Estimated by a model fitted to DFT

With ML-HSE06, we obtain for substitutional Se on the O site adjacent to interstitial F in ferroelectric orthorhombic HfO2 (remark: shallow levels aren't counted) a ε(+3/+1) above the valence band maximum of 1.31 eV. With ML-HSE06, we obtain for a complex of an Ag_C substitution and P substituting for C in 4H-SiC a binding energy, neutral complex from neutral partners of 2.26 eV.